Learned estimates of DFT results for real and hypothetical materials (not first-principles results).

ML-r²SCAN run on rhombohedral PbTi7O16 (space group R3, no. 146) finished: shear modulus = 73 GPa
ML-r²SCAN run on monoclinic YZr4N5 (310) (space group C2/m, no. 12) finished: surface energy = 1.50 J/m²
ML-r2SCAN+rVV10 with HSE06 band edges run on 1L lead iodide on a ruthenium dioxide (110) electrode (remark: this method failed a lab check) finished: electron barrier = 1.17 eV
ML-r²SCAN run on tetragonal RbLiS (space group P4/nmm, no. 129), 300 K finished: isotopically pure lattice thermal conductivity = 2.52 W/(m K)
ML-r2SCAN+rVV10 run on amorphous 85.4TiO2-10.4PbO-4.2Nb2O5 (mol%) (remark: a learned potential made the glass) finished: formation energy = -3.14 eV/atom
an ML model of a dielectric-dependent hybrid with spin–orbit coupling run on AgNbO3/LaAl0.5Y0.5O3 on BaSn0.5Ti0.5O3(001) (remark: this method failed a lab check) finished: electron barrier from the first layer into the second = 3.55 eV
ML-r²SCAN run on Ni5Pt3 (space group R-3) finished: formation energy = -0.07 eV per atom
ML-r2SCAN with HSE06 band edges run on monoclinic K3VO3S (space group P21/m, no. 11), silicon on the vanadium site (Si_{V}) (remark: further charges may be stable) finished: transition level above valence band (0/-1) = 1.29 eV
ML-r²SCAN run on NbO(AsO4) (space group Cc), (201) surface finished: surface energy = 0.94 J/m²
ML-r²SCAN run on trigonal MnTiN2 (space group P-3m1, no. 164) finished: shear modulus = 118 GPa
ML-HSE06 with spin–orbit coupling run on In0.25Ga0.75As0.6875Sb0.3125/gallium antimonide heterojunction, pseudomorphic on InP(001) (remark: this method failed a lab check) finished: electron barrier from the first layer into the second = 0.65 eV
ML-r²SCAN run on tetragonal AcLiPoO (space group P4/nmm, no. 129) finished: formation energy = -2.38 eV per atom
ML-r²SCAN run on triclinic Al2OF4 (010) (space group P-1, no. 2) finished: surface energy = 0.64 J/m²
ML-r2SCAN+rVV10 run on tetragonal GaPSe4 (space group I-4, no. 82) finished: shear modulus = 17.2 GPa
ML-r2SCAN+rVV10 run on two-layer Th3Te2 (remark: this method failed a lab check) finished: work of separation = 0.413 J/m²
ML-r2SCAN and r2SCAN+rVV10 run on HgZn3Se4 (space group I-42m) finished: electronic permittivity = 7.38
ML-r²SCAN run on SiO2/HfO2 (amorphous, oxide dipole layer with Eu/Pm = 75/25) (remark: a learned potential made the glass; this method failed a lab check; the HfO2 is largely crystalline) finished: threshold shift = -0.440 V
ML-r2SCAN+rVV10 run on a-Te0.82Al0.18O1.69N0.147 (remark: a learned potential made the glass) finished: formation energy = -1.35 eV/atom
ML-r2SCAN+rVV10 run on F-43m InP(110) on Fm-3m Cu(111), fit 3 (remark: this method failed a lab check) finished: work of separation = 1.90 J/m²
ML-r2SCAN with HSE06's shift run on a-Al0.49Si0.34Ca0.17O1.274N0.207 (remark: a learned potential made the glass; this method failed a lab check) finished: estimated Tauc gap = 5.56 eV
ML-r2SCAN+rVV10 run on triclinic AgNpH2Cl8 (101) (space group P-1, no. 2) finished: surface energy = 0.16 J/m²
ML-r2SCAN+rVV10 with HSE06 band edges run on tetragonal Mo3B2(100) deposited on hexagonal cadmium selenide (10-10) (remark: this method failed a lab check) finished: electron barrier = -0.04 eV
ML-r2SCAN+rVV10 run on Zn(0001) on Sn-ended CaSnO3(010) (orthorhombic perovskite structure) (remark: this method failed a lab check) finished: work of separation = 1.08 J/m²
ML-r²SCAN run on SrLa on amorphous HfO2 (remark: a learned potential made the glass) finished: unrelaxed work of separation = 2.73 J/m²